Calculated results with some random noise added

4H-SiC, Cl_C-C_i pair by approximate HSE06 (remark: Cl_C–C_i(+1) has rearranged away from the named sites; Cl_C–C_i(0) has rearranged away from the named sites) → location of ε(+1/0) above the valence band edge 2.84 eV
monoclinic HfO2, C on O's site next to a vacancy of O by approximate HSE06 → ε(-1/-2) above the valence band maximum 4.71 eV
α-Al2O3 [R-3c], Ca replacing an Al atom beside Ca replacing an Al atom by approximate HSE06 (remark: the host may rearrange around Ca_Al–Ca_Al(+2)) → energy released by the reaction Ca_Al(+1) + Ca_Al(+1) → Ca_Al–Ca_Al(+2) 0.37 eV
HfZrO4 [Pc], nearest-neighbor pair of a Ti_Hf substitution and a La_Zr substitution, an ordered alloy by approximate HSE06 → binding energy (positive if they attract) (La_Zr(0) + Ti_Hf(0) → La_Zr–Ti_Hf(0)) 0.7 eV
beta-Ga2O3 [C2/m], Be on Ga's site next to C on O's site by approximate HSE06 → fixed-charge binding energy for Be_Ga(-1) + C_O(+4) → Be_Ga–C_O(+3) 2.13 eV
wurtzite GaN, In in place of one Ga atom paired with a Si atom occupying a Ga site by approximate HSE06 → binding energy (attraction positive) for In_Ga(0) + Si_Ga(+1) → In_Ga–Si_Ga(+1) 0.16 eV
beta-Si3N4 [P63/m], Si_N-Si_N pair by approximate HSE06 → fixed-charge binding energy (q = 0) 4.11 eV
silicon, complex of the Si interstitial and Sn substituting for Si at nearest-neighbour separation by approximate HSE06 → (+2/0) level measured from the valence band maximum 0.91 eV
alpha-quartz SiO2, one B atom in place of a host Si atom in the first coordination shell of substitutional Mg on the Si site by approximate HSE06 (remark: B_Si–Mg_Si(-3) may not be converged) → -2/-3 charge-state transition energy above the VBM 5.03 eV